However they are worded, all statements below give machine-learned estimates of the named method's results, not calculations or measurements. Some random noise has been added.

Estimated work of separation after relaxation for the Pd(111)/tetragonal zirconia-type ZrO2(001) stack with Cl at a coverage of 0.92 ML between the layers (remark: not checked against measurements) (ML-predicted r2SCAN): 0.45 J/m2.
Next is TiN(001) deposited over N at 10.2 atoms per nm² on ε-TaN-type TaN(11-20) (remark: not checked against measurements), where ML-predicted r2SCAN puts the work of separation at 0.2 J/m².
ML-predicted r2SCAN+rVV10 predicts the relaxed separation energy per unit area for Cd(0001) on YTaO4(-111) (M′-fergusonite structure) with P at 1/2 monolayer coverage where the two meet (remark: this method failed a lab check: a work of adhesion's change between two substrates) to be 0.70 J/m2.
Entry for an extra B atom between lattice sites and the Cl-on-Te substitution side by side in CdTe: ML-predicted HSE06 association energy (energy released on pairing, with all species neutral) = 1.3 eV.
Q: What is the ML-predicted r2SCAN interfacial work of separation for Pb(111)/NaCl(110) (rock salt structure) with 9.1 Cl atoms per square nanometre between film and substrate (remark: not checked against measurements)? A: 0.04 J/m².
ML-predicted HSE06 defect-pair binding energy (all species neutral, positive for attraction) for one S atom adsorbed on the sheet and Mn substituting for W in adjacent positions in the monolayer WS2 lattice: 1.16 eV.
[ML-predicted r2SCAN] The relaxed work of adhesion for a layer of Bi(0001) on a substrate of TaN-ended tungsten carbide-type TaN(10-11) with 8.9e14 B atoms per square centimetre sandwiched between them (remark: not checked against measurements) is 1.0 J/m².
With exchange and correlation described by ML-predicted r2SCAN, the segregation energy (final minus initial energy as the dopant leaves the semiconductor interior for the best interface site) for the B-on-Si substitution sitting between the Er film and the Si(111) surface (remark: an idealized interface) is -1.09 eV.
The value we adopt for the ML-predicted HSE06 binding energy of the vanadium-on-Ce substitution in the first coordination shell of As on the O sublattice in fluorite CeO2 (remark: all defects neutral) is 4.9 eV.
